# Properties predicted by machine learning for known or invented materials

β-Ga$_2$O$_3$(001) contacted by ZrAs / ML-r2SCAN with HSE06 band edges (remark: this method failed a lab check) / n-type barrier height: -0.06 eV
YZn4Ge2 (C2/m) / ML-DFT (r2SCAN) / bulk modulus: 80 GPa
interface of Cd$_{0.75}$Zn$_{0.25}$Se with Zn$_{0.3125}$Cd$_{0.1875}$Mg$_{0.5}$S$_{0.4375}$Se$_{0.5625}$ grown on Zn$_{0.25}$Cd$_{0.75}$Se(001) / ML-HSE06 + SOC (remark: this method failed a lab check) / CBO (second layer relative to the first layer): 0.72 eV
LiAl2Ru (P3m1) / ML-r2SCAN, quasi-harmonic to first order / r2SCAN-calculated average linear thermal expansivity at T = 300 K: 11.5 ×10⁻⁶ K⁻¹